Machine-learning estimates, not calculations

## 4H-SiC, Sn_{Si}-Cᵢ pair
ML-estimated HSE06 results
pairing energy ((Sn_{Si}–Cᵢ)[1+] formed from Sn_{Si}[0] + Cᵢ[1+], positive means attraction): 0 eV

## GaN, F_{N}-V_{N} pair
surrogate HSE06 results
pairing energy (neutral defects, positive means attraction): 0.84 eV